Cmcm YGe(001) on R-3m Bi2Se3(0001) by ML-r2SCAN+rVV10 with HSE06 band edges (remark: this method failed a lab check) → electron barrier -0.82 eV
Ti2AlC(0001) on a CaPtO3(011) substrate by ML-r2SCAN+rVV10 with HSE06 band edges (remark: this method failed a lab check) → electron barrier 1.79 eV
Ti2AlC(0001) on a Li2Se(110) substrate by ML-r2SCAN+rVV10 with HSE06 band edges (remark: this method failed a lab check) → electron barrier 0.38 eV
Ni2Si(100) on a MgF2(110) substrate by ML-r2SCAN+rVV10 with HSE06 band edges (remark: this method failed a lab check) → electron barrier 2.66 eV
CoSi(100) on a BaSb2O6(11-20) substrate, coincidence cell 3 by ML-r2SCAN+rVV10 with HSE06 band edges (remark: this method failed a lab check) → electron barrier 1.11 eV
Pm-3m VTc(110) on Pnma GeS(100) by ML-r2SCAN+rVV10 with HSE06 band edges (remark: this method failed a lab check) → electron barrier 0.60 eV
La2BiO2(103) on a CaS(100) substrate, coincidence cell 2 by ML-r2SCAN+rVV10 with HSE06 band edges (remark: this method failed a lab check) → electron barrier 1.02 eV
I4/mcm Hf2Ge(112) on Fdd2 PdF4(010) by ML-r2SCAN+rVV10 with HSE06 band edges (remark: this method failed a lab check) → electron barrier 0.81 eV
TaAs2(100) on an InN(11-20) substrate by ML-r2SCAN+rVV10 with HSE06 band edges (remark: this method failed a lab check) → electron barrier -0.83 eV
Mo2N(001) on a cubic ZnS(110) substrate by ML-r2SCAN+rVV10 with HSE06 band edges (remark: this method failed a lab check) → electron barrier 1.21 eV
Co2FeAl(111) on a Ga2Se5(100) (I4/m) substrate, coincidence cell 3 by ML-r2SCAN+rVV10 with HSE06 band edges (remark: this method failed a lab check) → electron barrier 1.27 eV
Mo2N(001) on a Mg2Ge(110) substrate by ML-r2SCAN+rVV10 with HSE06 band edges (remark: this method failed a lab check) → electron barrier 0.13 eV